Tl2CdZnF6 (R-3m)
functional: ML-r2SCAN+U
me*: 0.57 m₀

LiBaInTe2 (R3m, rhombohedral)
functional: ML-r2SCAN
remark: without LO-TO splitting
maximum zone-center phonon frequency (no LO-TO splitting): 285 1/cm